ML-r2SCAN predicts that the (0001) facet of Ho-Zn-In compound HoZnIn [P63/mmc] has a work function of 2.57 eV.
ML-r2SCAN gives the (0 0 1) facet of titanium copper oxide Ti3CuO [Cmcm] a work function of 3.49 eV.
ML-r2SCAN gives the (0001) facet of Al3Zr10BTe4 [R3m] a work function of 3.59 eV.
ML-r2SCAN gives the (21-30) facet of Al-Cu-Pd-Pt compound Al3Cu3Pd2Pt [P-6] a work function of 4.59 eV.
ML-r2SCAN gives the (1 1 0) facet of Ag5NiScMg2Y3 [F-43m] a work function of 3.48 eV.
ML-r2SCAN gives the (10-10) surface of BaSn2 [P63/mmc] a work function of 2.85 eV.
ML-r2SCAN gives the (0001) facet of Sr-Pb-Au compound Sr9Pb3Au2 [P-3m1] a work function of 2.49 eV.
ML-r2SCAN predicts that the (0 1 0) facet of titanium vanadium oxide Ti4VO2 [Cmcm] has a work function of 3.49 eV.
ML-r2SCAN predicts that the (001) surface of PtAu4 [C2/m] has a work function of 5.23 eV.
ML-PBEsol gives the (21-30) surface of Zr5CIn3 [P63/mcm] a work function of 4.36 eV.
ML-r2SCAN predicts that the (2 1 1) facet of thallium tin oxide TlSnO3 [Pm-3m] has a work function of 5.72 eV.
ML-r2SCAN predicts that the (1 0 0) facet of Hf-Ag-Au compound HfAgAu2 [Pmmn] has a work function of 4.56 eV.
ML-r2SCAN+rVV10 gives the (1 1 0) facet of yttrium phosphide YP [Fm-3m] a work function of 3.95 eV.
ML-r2SCAN predicts that the (001) surface of RuCuAl2 [P4/mmm] has a work function of 4.38 eV.
ML-PBEsol predicts that the (2-1-11) facet of tantalum oxide Ta6O [P-31m] has a work function of 4.44 eV.
ML-r2SCAN predicts that the (11-22) surface of MgZr2 [P63/mmc] has a work function of 3.68 eV.